Approximate values from a learned model for possibly hypothetical materials:

Calculations on manganese monogermanide (space group #225) with ML-r2SCAN+rVV10 yield a shear modulus of 34.6 GPa.
Calculations on ThMg (space group #221) with ML-r2SCAN yield a shear modulus of 27.6 GPa.